Learned estimates of DFT results for known or invented materials

At the ML-DFT-r2SCAN level, CdScPF2 (P3m1, #156) shows a static dielectric constant of 24.
According to ML-r2SCAN and r2SCAN+rVV10, BaCd2BiSb (P3m1, #156) has a static dielectric constant of 23.
According to ML-r2SCAN+rVV10 and PBEsol+U, PbPSe2Br (Pnma, #62) has a static dielectric constant of 32.
At the ML-DFT-r2SCAN level, MgGe(NbO4)2 (C2/m, #12) shows a static dielectric constant of 21.
According to ML-DFT-r2SCAN, Sr2WO5 (C2/m, #12) has a static dielectric constant of 9.
At the ML-DFT-HSE06 level, Na2Ti12O25 (P1) shows a static dielectric constant of 33.
According to ML-DFT-r2SCAN, ditantalum pentoxide (P-3c1, #165) has a static dielectric constant of 33.
According to ML-r2SCAN+U and HSE06, TiFe3(PO4)(SO4)(OH)6 (R3m, #160) has a static dielectric constant of 11.
At the ML-r2SCAN and r2SCAN+rVV10 level, Ba2AuP (Fm-3m, #225) shows a static dielectric constant of 31.
At the ML-r2SCAN and r2SCAN+rVV10 level, YZnScS4 (Imma, #74) shows a static dielectric constant of 15.
At the ML-DFT-r2SCAN level, Bi2TiO5 (C2/c) shows a static dielectric constant of 35.
At the ML-r2SCAN and HSE06 level, Er2Pt2O7 (Fd-3m, #227) shows a static dielectric constant of 13.
According to ML-r2SCAN and r2SCAN+rVV10, zinc(II) iodide (R-3m, #166) has a static dielectric constant of 10.
At the ML-r2SCAN+U, with HSE06's ε∞ level, FeSb3Pb2O11 (Cmmm) shows a static dielectric constant of 27.
According to ML-DFT-HSE06, LiLaS2 (R-3m, #166) has a static dielectric constant of 22.
According to ML-r2SCANh, Ta2Ti3ZnGa2O15 (P1, #1) has a static dielectric constant of 34.